Estimates for ideal, clean interfaces

At the ML-r²SCAN+rVV10 level, Al(111) on a X2 oxyorthosilicate-type Y2SiO5(001) substrate (remark: this method failed a lab check: a work of adhesion's change between two substrates) shows a work of separation of 1 J/m².
According to ML-r²SCAN+rVV10, P6322 Ni3N(0001) on Cmc21 WP2(111) has a work of separation of 3.7 J/m².